Surrogate-model predictions

At the ML-predicted r2SCAN+rVV10 level, a Nb4N5(001)/Sc3InN(100) junction shows an ideal work of separation (W_sep) of 3.52 J/m². According to ML-predicted r2SCAN+rVV10, CuPd(110) in contact with CuAl2-type Ni2B(101) (remark: this method has passed no lab check, and failed one on pairs that react) has a separation work of 3.84 J/m². At the ML-predicted r2SCAN+rVV10 level, a RuAl(100)/ScAuSn(100) junction (remark: this method failed a lab check: work of separation) shows an ideal work of separation (W_sep) of 3.76 J/m². At the ML-predicted r2SCAN+rVV10 level, Pm-3m ScRh3(111) on I4/mcm CuAl2(110) shows an ideal work of separation (W_sep) of 4.42 J/m².